Estimated by a model fitted to DFT

{"compound": "InP", "space_group": "F-43m", "system": "Ge migration by the interstitial mechanism, zinc-blende, charge +1", "method": "ML-predicted r2SCAN", "energy barrier for diffusion (excluding formation) [eV]": 0.9}
{"compound": "theta-Al2O3", "space_group": "C2/m", "system": "Mn interstitial immediately neighbouring a single O vacancy", "method": "ML-estimated HSE06", "energy gain upon v_O(0) + Mn_i(0) → v_O–Mn_i(0) [eV]": 0.93}
{"compound": "β-Si3N4", "system": "Sn-on-Si substitution directly beside one Al atom in place of a host Si atom", "method": "ML-estimated HSE06", "binding energy (positive if they attract) (Al_Si(-1) + Sn_Si(-2) → Al_Si–Sn_Si(-3)) [eV]": -0.82}
{"compound": "alpha-quartz SiO2", "system": "Sb_Si-Li_i complex", "method": "ML-predicted HSE06", "binding energy (Fermi level at the valence band's top) [eV]": -1.1}
{"compound": "SiC", "system": "As substituting C and migrating via a C vacancy in the +1 charge state, 4H", "method": "surrogate r2SCAN", "migration barrier [eV]": 5.41}
{"compound": "β-Ga2O3", "system": "nearest-neighbor pair of Se in place of one O atom and Fe in place of one Ga atom", "method": "ML-predicted HSE06", "fixed-charge binding energy for Fe_Ga(+1) + Se_O(+4) → Fe_Ga–Se_O(+5) [eV]": 0.22}
{"compound": "hexagonal BN", "system": "N_B-Re_B pair", "method": "ML-HSE06", "binding energy (positive if they attract) (between neutral defects) [eV]": 1.75}
{"compound": "cassiterite (SnO2)", "system": "Hf on Sn's site next to a vacancy of Sn", "method": "surrogate HSE06", "association energy for Hf_Sn(0) + v_Sn(-3) → Hf_Sn–v_Sn(-3) [eV]": 1.03}